crystal, symmetry, method, remark, result
amorphous Si57Mg31P12 oxide, -, ML-r²SCAN+rVV10, a learned potential made the glass, formation energy relative to the pure elements -2.91 eV per atom
Ni2PdTiO6, "R3, rhombohedral", ML-r²SCAN+U, -, rigidity modulus 92 GPa